Approximate values from a learned model for materials that may not exist

With ML-r2SCAN, we obtain for a neutral Os vacancy in rutile osmium(IV) oxide (Os-rich conditions) a defect formation enthalpy ΔH_f of 2.56 eV.
Calculations on a neutral N vacancy in triclinic Si₁₅SbO₇N₁₇ (P1, No. 1) (N-rich conditions) with ML-r2SCAN yield a defect formation enthalpy ΔH_f of 3.67 eV.
With ML-r2SCAN, we obtain for a neutral Nb vacancy in orthorhombic Nb₂MoZn₆ (Cmc2₁, No. 36) (Nb-rich conditions) a defect formation enthalpy ΔH_f of 2.55 eV.
Calculations on a neutral Au vacancy in AuLi12 (I4/mmm) (Au-rich) with ML-r2SCAN yield a defect formation enthalpy ΔH_f of 2.24 eV.
With ML-r2SCAN, we obtain for a neutral Y vacancy in Y2MnNi3Ge4 (P-4m2) (Y-rich) a defect formation enthalpy ΔH_f of 4.34 eV.
With ML-r2SCAN, we obtain for a neutral S vacancy in tetragonal CuGaRhS₄ (P4₁22, No. 91) (S-rich conditions) a defect formation enthalpy ΔH_f of 1.62 eV.
With ML-r2SCAN, we obtain for a neutral Sr vacancy in orthorhombic strontium titanium trioxide (Amm2, No. 38) (Sr-rich conditions) a defect formation enthalpy ΔH_f of 9.55 eV.
With ML-r2SCAN, we obtain for a neutral Pt vacancy in cubic Pt₂NbIn (Fm3̄m, No. 225) (Pt-rich conditions) a defect formation enthalpy ΔH_f of 0.61 eV.
With ML-r2SCAN, we obtain for a neutral La vacancy in La3Lu2Ga10Fe3Cu2 (P-4m2) (La-rich) a defect formation enthalpy ΔH_f of 3.58 eV.
With ML-r²SCAN+rVV10, we obtain for a neutral O vacancy in C12H8MnN2O4 (P2) (O-rich) a defect formation enthalpy ΔH_f of 3.87 eV.
With ML-r2SCAN, we obtain for a neutral La vacancy in orthorhombic La₂Ru₂Al (Cmce, No. 64) (La-rich conditions) a defect formation enthalpy ΔH_f of 2.80 eV.
Calculations on a neutral Cd vacancy in orthorhombic ordered CdSe₀.₇₅S₀.₂₅ (Pmn2₁, No. 31) (Cd-rich conditions) with ML-r²SCAN+rVV10 yield a defect formation enthalpy ΔH_f of 3.77 eV.
With ML-r²SCANh, we obtain for a neutral Pu vacancy in orthorhombic In₇SbPu₂ (Ibam, No. 72) (Pu-rich conditions) a defect formation enthalpy ΔH_f of 2.10 eV.
With ML-r²SCAN+U, we obtain for a neutral O vacancy in CaMnPtO4 (Pnma) (O-rich) a defect formation enthalpy ΔH_f of 2.51 eV.
With ML-r2SCAN, we obtain for a neutral Pb vacancy in tetragonal Pd₅PbSb (P4/mmm, No. 123) (Pb-rich conditions) a defect formation enthalpy ΔH_f of 2.14 eV.
With ML-r2SCAN, we obtain for a neutral Ge vacancy in hexagonal ScMn₆Ga₂Ge₄ (P6/mmm, No. 191) (Ge-rich conditions) a defect formation enthalpy ΔH_f of 2.07 eV.
Calculations on a neutral Ga vacancy in tetragonal Ti₁₅Ga₂Ni₃S₁₈ (P4̄, No. 81) (Ga-rich conditions) with ML-r²SCAN+rVV10 yield a defect formation enthalpy ΔH_f of 0.26 eV.
With ML-r2SCAN, we obtain for a neutral Hg vacancy in monoclinic Pb₂HgO₂I₂ (C2/m, No. 12) (Hg-rich conditions) a defect formation enthalpy ΔH_f of 2.40 eV.
With ML-r2SCAN, we obtain for a neutral S vacancy in monoclinic Pt₅S₄ (P2₁/c, No. 14) (S-rich conditions) a defect formation enthalpy ΔH_f of 2.64 eV.
Calculations on a neutral Hf vacancy in Hf2IrPd (Cmcm) (Hf-rich) with ML-r2SCAN yield a defect formation enthalpy ΔH_f of 3.30 eV.
With ML-r²SCAN+rVV10, we obtain for a neutral Se vacancy in orthorhombic ordered SrTe₀.₅Se₁.₅ (Immm, No. 71) (Se-rich conditions) a defect formation enthalpy ΔH_f of 1.03 eV.
With ML-r2SCAN, we obtain for a neutral N vacancy in orthorhombic EuGaN (Cmcm, No. 63) (N-rich conditions) a defect formation enthalpy ΔH_f of 2.14 eV.
With ML-r2SCAN, we obtain for a neutral Al vacancy in Tm2AlSe (Cmcm) (Al-rich) a defect formation enthalpy ΔH_f of 2.22 eV.
Calculations on a neutral La vacancy in orthorhombic La₂MgPo₄ (Pnma, No. 62) (La-rich conditions) with ML-r²SCAN+rVV10 yield a defect formation enthalpy ΔH_f of 6.27 eV.
With ML-r2SCAN, we obtain for a neutral O vacancy in Ba2Hf5O9 (P4/mmm) (O-rich) a defect formation enthalpy ΔH_f of 6.63 eV.
Calculations on a neutral Y vacancy in orthorhombic Y₃ScO₆ (Cmc2₁, No. 36) (Y-rich conditions) with ML-r2SCAN yield a defect formation enthalpy ΔH_f of 13.14 eV.
With ML-r2SCAN, we obtain for a neutral Ba vacancy in monoclinic BaPt₂Sn₂ (C2/m, No. 12) (Ba-rich conditions) a defect formation enthalpy ΔH_f of 3.67 eV.
With ML-r²SCAN+rVV10, we obtain for a neutral Zr vacancy in rhombohedral Zr₁₅Au₂H₂Sb (R3̄m, No. 166) (Zr-rich conditions) a defect formation enthalpy ΔH_f of 1.91 eV.
With ML-r²SCAN+rVV10, we obtain for a neutral S vacancy in orthorhombic Rb₂B₄TePdS₇ (Imm2, No. 44) (S-rich conditions) a defect formation enthalpy ΔH_f of 2.34 eV.
Calculations on a neutral Se vacancy in orthorhombic Bi₂O₂(SeO₃) (Aem2, No. 39) (Se-rich conditions) with ML-r²SCAN+rVV10 yield a defect formation enthalpy ΔH_f of 4.90 eV.
Calculations on a neutral Na vacancy in cubic Na₃TaSe₄ (P4̄3m, No. 215) (Na-rich conditions) with ML-r2SCAN yield a defect formation enthalpy ΔH_f of 3.10 eV.
With ML-r2SCAN, we obtain for a neutral Ag vacancy in monoclinic AgZnBS₃ (Cm, No. 8) (Ag-rich conditions) a defect formation enthalpy ΔH_f of 0.64 eV.